Machine-learning estimates, not calculations

WC-type TaN, vacancy-mediated Lu_N (V_N partner) / ML-r2SCAN / hopping barrier for long-range diffusion 4.85 eV
HfO2 (space group P21/c), Cd_Hf bound to a nearest-neighbour Hf vacancy in the -6 charge state, monoclinic / ML-estimated HSE06 / energy barrier for diffusion (excluding formation) 2.36 eV
Al2O3 (space group C2/m), W_Al bound to a nearest-neighbour Al vacancy with charge 0, θ-phase / estimated r2SCAN / energy barrier for diffusion (excluding formation) 3.05 eV
WSe2 (space group P63/mmc), Ta_int^+1, bulk 2H / ML-predicted r2SCAN / long-range migration barrier 1.63 eV
zinc-blende ZnS, Hf in interstitial configuration in the +1 charge state / surrogate HSE06 / migration barrier 1.48 eV
orthorhombic YF3, S_F bound to a nearest-neighbour F vacancy, q = 0 / estimated HSE06 / kinetic barrier to long-range diffusion 1.12 eV
orthorhombic NiSi, Ge on Ni moving with a neighbouring V_Ni / ML-estimated r2SCAN / hopping barrier for long-range diffusion 2.38 eV
3C-SiC, Fe_Si + V_Si complex in the +2 charge state / ML-HSE06 / kinetic barrier to long-range diffusion 6.32 eV
monoclinic ZrO2, C_O bound to a nearest-neighbour O vacancy, q = +2 / ML-r2SCAN / diffusion barrier 2.25 eV
In2O3, +1 state of interstitially diffusing N, bixbyite / surrogate HSE06 / migration energy 2.13 eV
rutile SnO2, C_O with a neighbouring V_O in charge state +2 / surrogate HSE06 / migration barrier 2.17 eV
bcc Ta, B_Ta–V_Ta complex / ML-r2SCAN / kinetic barrier to long-range diffusion 1.25 eV
Si (space group Fd-3m), interstitial Pd diffusion, diamond-cubic, charge +2 / ML-HSE06 / migration barrier 0.66 eV
GaSb, vacancy-assisted W on Ga sites (with V_Ga) carrying total charge -1, zinc-blende / ML-r2SCAN / migration energy 1.9 eV
rhombohedral LaAlO3, Sb on interstitial sites, q = +5 / ML-predicted r2SCAN / diffusion barrier 2.87 eV
anatase TiO2, interstitially diffusing W with charge +3 / estimated r2SCAN / migration barrier 1.87 eV